formula, method, remark, electron barrier [eV]
"orthorhombic Cr3C2 (001)/cubic GaP (110) Schottky contact, lattice match 2", ML-r2SCAN+rVV10 with HSE06 band edges, this method failed a lab check, 0.98
P-62m TaN(10-10) on Pmc21 AlInN2(010) [wurtzite (10-10)], ML-r2SCAN+rVV10 with HSE06 band edges, this method failed a lab check, 0.36